This document contains no calculations or measurements, only machine-learned estimates of what each named method would give. Some random noise has been added.

The predicted complex binding energy (sum of the two neutral formation energies minus that of the neutral pair) for a defect pair in α-quartz SiO2 with Sb occupying one Si site next to B at an interstitial site, using surrogate HSE06, is 4.1 eV.
Surrogate HSE06 predicts the binding energy (neutral pair relative to its separate neutral parts, positive if bound) for the nearest-neighbour configuration of an extra Ru atom between lattice sites and Au at a site normally held by Si in silicon to be 1.30 eV.
This section concerns an interface between amorphous Y0.8Sr0.2O1.4 and Si(001) containing interstitial Li (remark: an idealized interface; a learned potential made the glass), whose bulk-to-interface segregation energy in surrogate r2SCAN is about -0.56 eV.
Applied to the Ga vacancy in GaSb after capturing the Mo interstitial, surrogate HSE06 gives the neutral-pair binding energy as 2.2 eV.
System: Co(0001) in contact with Ti-ended Ti5Si3(0001) (Mn5Si3 structure) across an interface containing S at 0.22 monolayer coverage (remark: this method has passed no lab check, and failed one on pairs that react); functional: surrogate r2SCAN+rVV10; relaxed interfacial work of separation: 2.3 J/m².
If you need the binding energy (cost of moving the two defects far apart, all species neutral) for B substituting for Cu directly beside interstitial Cu in Cu2O, surrogate HSE06 gives about 1.7 eV.
Modelling the Sb_Si substitutional defect at the boundary between Si(001) and a film of Nb2Se (relaxed from COD 2106860) (remark: an idealized interface) with surrogate r2SCAN, one finds that the segregation energy (minimum dopant energy over interface sites minus its energy within the semiconductor) is -1.2 eV.
If you need the neutral-state binding energy for the Sb_Ge substitutional defect immediately neighbouring the C interstitial in germanium, surrogate HSE06 gives 0.7 eV.
The surrogate HSE06 value of the neutral complex binding energy for substitutional Zn on the Ge site and the Si-on-O substitution on neighbouring sites in GeO2 (P3121) is about 6.6 eV.
Evaluating the work of adhesion (energy per area to part the interface into relaxed surfaces, leaving the impurity where the energy is lower) for Sn(100)/Co2Si-type Ni2Si(210) with B at 8.9 atoms per nm² between film and substrate (remark: this method has passed no lab check, and failed one on pairs that react) with surrogate r2SCAN+rVV10 gives 1.4 J/m².
Within the surrogate r2SCAN approximation, the interfacial segregation energy (energy at the preferred interface site, taking the semiconductor interior as zero) for ZrSi2 (C49) on Ge(111) with an interstitial Zn atom at the interface (remark: an idealized interface) takes the value -2.51 eV.
The total cluster binding energy that surrogate HSE06 assigns to a cluster of three Sn and one Be substituted next to a vacancy in silicon (remark: all defects neutral) is about 4.3 eV.
Evaluating the trap binding energy (last interstitial only, all species neutral, positive if trapped) for the defect in Ge made by adding Ru at an interstitial site to a dopant-vacancy complex of composition In3V with surrogate HSE06 gives 1.4 eV.
What does surrogate r2SCAN give for the work of separation after relaxation of Ag(111) in contact with γ-LiAlO2-type LiAlO2(100) across an interface containing 4.7e14 H atoms per square centimetre (remark: not checked against measurements)? 0.4 J/m2.
Method: surrogate r2SCAN+rVV10; property: relaxed separation work; structure: a layer of Ag(111) on a substrate of Al2O3(0001) (corundum structure) with 7.3 atoms/nm² of H sandwiched between them (remark: this method failed a lab check: a work of adhesion's change between two substrates); value: 0.79 J/m².
We report the surrogate r2SCAN relaxed separation work (lower of the values for leaving the impurity on the film or on the substrate) for Cu(111) on Si-ended X1 oxyorthosilicate-type La2SiO5(010) with B at an areal density of 12.9 nm^-2 where the two meet (remark: not checked against measurements) as 0.62 J/m².
Density functional theory with surrogate r2SCAN puts the relaxed film-substrate work of separation for a layer of Co(0001) on a substrate of zircon-type ScPO4(100) with 0.21 ML of F sandwiched between them (remark: not checked against measurements) at 0.6 J/m2.
At the surrogate r2SCAN+rVV10 level, the relaxed work of separation (cost per unit area of detaching the film, with the impurity on the more favourable face) for TiAl(101) on CrB-type TaB(111) with 1.2e15 N atoms per square centimetre where the two meet (remark: this method has passed no lab check, and failed one on pairs that react) is 2.56 J/m2.
